These notes report only estimates from a machine-learned model of what the named methods would give, not calculations or measurements. Some random noise has been added.

ML-HSE06 binding energy (positive if they attract) (between neutral defects) for the Li–Ni complex (Li$_{\mathrm{Si}}$–Ni$_{\mathrm{Si}}$) in Si (elemental silicon): 1.1 eV.
Here the relaxed separation work (lower of the values for leaving the impurity on the film or on the substrate) for ZrN(110) (rock salt type) covered first with 9.0 atoms of Cl per square nanometre and then with Ni(111) (remark: not checked against measurements) is given by ML-r²SCAN as 0.3 J/m².
With the ML-HSE06 functional, the binding energy (positive if they attract) (between neutral defects) for As on F's site next to H on F's site in CaF2 (Fm-3m) works out to 1.7 eV.
Density functional theory with ML-r²SCAN puts the relaxed work of separation for the Cu(001)/B-terminated TaB$_2$(0001) (aluminium diboride type) stack with Ti at a dose of 8.3e14 cm^-2 between the layers (remark: not checked against measurements) at 3.1 J/m².
ML-r2SCAN+rVV10 puts the separation energy per unit area (after relaxation, impurity kept on the side that minimizes the energy) for Ni(001) deposited over Ti impurities at 8.4e14 cm⁻² on SiC(110) (zinc blende structure) (remark: this method failed its lab check) at 3.46 J/m².
Within the ML-HSE06 approximation, the E_bind (neutral defects, positive = bound) for the complex formed by Be replacing Ge and Zn replacing Ge (Be_{Ge}–Zn_{Ge}) in zinc-blende Si0.5Ge0.5 (alloy with ordered site occupancy) takes the value 0.9 eV.
For the indium-bismuth pair ($\mathrm{In_{Si}}$–$\mathrm{Bi_{Ge}}$) in zincblende SiGe (F$\bar{4}$3m, No. 216, an ordered alloy), ML-HSE06 gives the pair binding energy (neutral defects, energy cost of separating the pair) as about 1.5 eV.
For a substitutional Zn atom where PdGa$_5$ meets Si(110) (remark: an idealized interface), ML-r²SCAN gives the solute segregation energy (energy with the dopant at its preferred interface site less that with it in the semiconductor) as -1.8 eV.
The ML-HSE06 result for the binding energy (positive if they attract) (between neutral defects) of the Li_Si–Cr_i pair in zincblende Si0.5Ge0.5 (F-43m, modeled as an ordered alloy) is 2.66 eV.
Evaluating the segregation energy (final minus initial energy as the dopant leaves the semiconductor interior for the best interface site) for an interstitial Ru atom where Pt$_2$Ge meets Si(100) (remark: an idealized interface) with ML-r²SCAN gives -2.32 eV.
We consider N at the O position paired with Cl at the O position in cuprite (Cu2O), for which the ML-HSE06 binding energy (positive if they attract) (between neutral defects) is 1.2 eV.
[ML-r²SCAN] The interfacial work of separation for the TiN(001)-on-TaSi$_2$(10$\bar{1}$1) (C40 type) interface carrying Al at 0.12 monolayer coverage (remark: not checked against measurements) is about 0.88 J/m².
Method: ML-r²SCAN; property: relaxed interfacial work of separation; structure: Sn(100) in contact with ZrO$_2$(001) (tetragonal zirconia structure) across an interface containing a sheet density of 3.5e14 F atoms per cm² (remark: not checked against measurements); value: 1.1 J/m².
For reference, the ML-HSE06 binding energy (positive if they attract) (between neutral defects) for the As–Mo complex (As_Ga–Mo_Ga) in beta-Ga2O3 (C2/m) is about 0.26 eV.
The predicted E_b (neutral pair from neutral constituents, positive = bound) for the (v_O–Te_O) defect complex in α-stannous oxide (P4/nmm, #129), using ML-HSE06, is 0.84 eV.
